At the ML-r²SCAN+rVV10 level, Cmcm ZrGe2(001) on R-3 Ba2BiSbO6(01-12) (remark: this method failed a lab check) shows a work per unit area to separate the interface into two free surfaces of 1.10 J/m².
At the ML-r²SCAN+U level, Zn₂Mo₃O₈ (zinc molybdenum oxide) in #186 shows a high-frequency dielectric constant of 6.06.
At the ML-r²SCAN level, V_Sb⁰ in CaMg₂Sb₂ (calcium magnesium antimonide) in #164 (Sb-rich) shows an E_form of 3.89 eV.
According to ML-HSE, Li₄Tl₂Ga₂Se₉ (lithium thallium gallium selenide) in #82 has an estimated band gap of 1.35 eV.
At the ML-r²SCAN with hybrid band edges level, the gallium nitride–a-Be₀.₆Zr₀.₄O₁.₄ interface (remark: a learned potential made the glass; this method failed a lab check) shows an electron injection barrier of 1.92 eV.
At the ML-r²SCAN level, HfCrZn4 in F-43m shows a bulk modulus B_0 of 115 GPa.
At the ML-r²SCAN level, intermetallic Sc₂Mo₃ in #139 shows an estimated band gap of 0.00 eV.
At the ML-r²SCAN+rVV10 level, amorphous 64.8SiO₂·25.3CaO·9.9K₂O (remark: a learned potential made the glass) shows a formation energy of -3.02 eV per atom.
According to ML-r²SCAN, La₂MoNa₂O₉Pd₂ in #15 (remark: without LO-TO splitting) has a highest-frequency Γ mode without LO–TO splitting of 785 1/cm.
At the ML-r²SCAN+rVV10 with HSE06 band edges level, yttrium tantalate (010) covered by hafnium(0001) shows an n-type SBH of 1.07 eV.
According to ML-r²SCAN, Zr4CBi2P in P-3m1 has an unscreened plasma frequency of 3.69 eV.
At the ML-r²SCAN+rVV10 level, a-Al₂₀Sb₄₀Te₄₀ (remark: a learned potential made the glass) shows a formation energy of -0.15 eV per atom.
According to ML-r²SCAN, intermetallic MnRh₅Ni₂ in #139 has an enthalpy of formation of -0.08 eV per atom.
At the ML-r²SCAN level, crystalline tin/a-ZrO₂ (remark: a learned potential made the glass) shows an unrelaxed work of adhesion of 0.50 J/m².
At the ML-r²SCAN level, a-Ge₀.₆₅Al₀.₂₁Y₀.₁Sr₀.₀₄O₁.₆₄₇N₀.₁₀₅ (remark: a learned potential made the glass) shows an estimated bandgap with tail states of 3.37 eV.
At the ML-r²SCAN+rVV10 level, Sn-terminated strontium stannate (010) covered by nickel monoaluminide (110) (remark: this method failed a lab check) shows a reversible work per unit area to separate the interface into two free surfaces of 2.00 J/m².
At the ML model of a learned potential level, amorphous As29Sb18Se53 shows a mass density ρ_m of 4.66 g cm⁻³.
According to ML-HSE, As₁₄S₂₄Zn₃ in #1 has an estimated band gap of 1.99 eV.
At the ML-r²SCAN with HSE06's shift level, amorphous 78Ta₂O₅·22La₂O₃ (remark: a learned potential made the glass; this method failed a lab check) shows an estimated Tauc gap energy E_T of 4.79 eV.
At the ML-r²SCAN+rVV10 level, dimolybdenum carbide (110) covered by tin(100) (remark: this method failed a lab check) shows a reversible work per unit area to separate the interface into two free surfaces of 2.80 J/m².
At the ML-r²SCAN level, the (0001) surface of AcB2C in R-3m shows a workfunction of 2.29 eV.
According to ML-r²SCAN+rVV10, amorphous Al55Lu45 oxide (remark: a learned potential made the glass) has a formation energy of -3.48 eV per atom.
According to ML-r²SCAN, Ti6ScIn in Pm-3 has an estimated band gap of 0.00 eV.
At the ML-r²SCAN level, a ZrCu₅/InAlAs₂(001) stack shows a specific interfacial energy of 0.45 J/m².
According to an ML model of a dielectric-dependent hybrid + SOC, the β-Al₀.₇₅Ga₁.₂₅O₃/β-Al₁.₂₅In₀.₂₅Ga₀.₅O₃ interface (substrate: β-Al₀.₂₅In₀.₂₅Ga₁.₅O₃(001)) (remark: this method failed a lab check) has a valence band lineup (β-Al₀.₇₅Ga₁.₂₅O₃ measured from β-Al₁.₂₅In₀.₂₅Ga₀.₅O₃) of 0.18 eV.
According to ML-r²SCAN+rVV10, amorphous 38.6Nb₂O₅·36.8P₂O₅·24.6BaO (remark: a learned potential made the glass) has a material density of 3.81 g cm⁻³.
At the ML model of the study of adsorption in HSE06+D4 (starting from r²SCAN's structures) level, a (01-12) slab of Co₃Ni₃Ge₄ (cobalt nickel germanide) in #160 shows an adsorption energy of sulfur from HSE06 with the D4 dispersion correction of -1.63 eV.
At the ML-r²SCAN level, Bi₃HfO₂Se₃ in #70 shows an intrinsic resistivity at 300 K of 69 μΩ·cm.
At the ML-r²SCAN level, Sr2Ca2Mg3 in Cmmm shows a bulk modulus B_0 of 20.2 GPa.
At the ML-r²SCAN level, a dilute solid solution of selenium in alpha-Cr shows a heat of solution with respect to the pure elemental solute of 1.61 eV.
According to ML-r²SCAN+U, ZnVNbO₆ (zinc vanadium niobium oxide) in #102 has a hole eff. mass of 1.91 m0.
At the ML-r²SCAN with HSE06's shift level, a-Si₆₂Sb₃₈ (remark: a learned potential made the glass; this method failed a lab check) shows an estimated Tauc gap energy E_T of 0.69 eV.